Throughout this document, values are a machine-learned model's estimates of what the named functional would produce, not calculations or measurements. Some random noise has been added.

The complex binding energy for neutral pair from neutral constituents (isolated defects minus complex) obtained with ML-estimated DFT-HSE06 for Ti at an interstitial site next to O-site C in beta-Ga2O3 (C2/m, no. 12) is about 4.2 eV.
The binding energy (neutral defects, positive = bound) for Cr on Hf's site next to interstitial Pt in HfZrO4 (Pc, an ordered alloy), according to ML-estimated DFT-HSE06, is 5.1 eV.
Applied to the nearest-neighbour configuration of substitutional carbon on the S site and the hafnium-on-Mo substitution in single-layer molybdenum disulfide (remark: all defects neutral), ML-estimated DFT-HSE06 gives the defect-defect binding energy as 1.28 eV.
For Na in an interstitial position neighboring the N vacancy in sinoite (disilicon dinitride oxide), the binding energy for neutral pair from neutral constituents (positive = bound) expected from ML-estimated DFT-HSE06 is 4.2 eV.
The ML-estimated DFT-HSE06 functional places the binding energy Eb for neutral pair from neutral constituents (positive = bound) for vanadium at an interstitial site neighboring Li at an interstitial site in zinc-blende aluminum arsenide at 0.9 eV.
In ML-estimated DFT-HSE06, the binding energy (energy released on pairing) for neutral pair from neutral constituents associated with interstitial Cu next to interstitial Zr in rutile GeO2 (P42/mnm) is 0.06 eV.
At the ML-estimated DFT-HSE06 level, the binding energy (neutral defects, energy cost of separating the pair) for the phosphorus-carbon pair (P_{Al}–C_{Al}) in AlN is about 1.8 eV.
